Read every value below as a machine-learned estimate of what the stated method would give, not as a calculation or measurement. Some random noise has been added.

Estimated relaxed work of separation (cost per unit area of detaching the film, with the impurity on the more favourable face) for a layer of Nb(110) on a substrate of A-type sesquioxide-type La2O3(0001) with C at an areal density of 6.4 nm^-2 sandwiched between them (remark: this method failed a lab check: a work of adhesion's change between two substrates) (ML-predicted r2SCAN+rVV10): about 1.28 J/m².
The predicted segregation energy (final minus initial energy as the dopant leaves the semiconductor interior for the best interface site) for an interface between Nb3Pt (relaxed from COD 1538015) and Si(001) containing an interstitial N atom (remark: an idealized interface), using ML-predicted r2SCAN, is -2.0 eV.
The ML-predicted HSE06 number for the binding energy (drop in energy from two distant neutral defects to one neutral pair) of a single Hf interstitial and a single Li interstitial in adjacent positions in the CdTe lattice is 0.27 eV.
What does ML-predicted HSE06 give for the pair dissociation energy (energy needed to split the neutral pair into isolated neutral defects) of one Ag atom in an interstitial position and the La_Ge substitutional defect side by side in germanium? 2.7 eV.
The predicted relaxed film-substrate work of separation for the Ag(111)/C49-type TiSi2(001) interface after the addition of an amount of Cl equivalent to 0.42 ML (remark: not checked against measurements), using ML-predicted r2SCAN, is 0.17 J/m².
With ML-predicted r2SCAN, the energy of segregation (dopant at the optimal interface site minus dopant in the semiconductor) for the amorphous Si0.9Ge0.1O2/Si(001) heterointerface hosting the P-on-Si substitution (remark: an idealized interface; a learned potential made the glass) is about -0.4 eV.
ML-predicted r2SCAN predicts the dopant segregation energy (best interface site relative to the semiconductor interior, negative if the interface is preferred) for the Zr3Si2/Ge(111) interface with the Se_Ge substitutional defect (remark: an idealized interface) to be -2.59 eV.
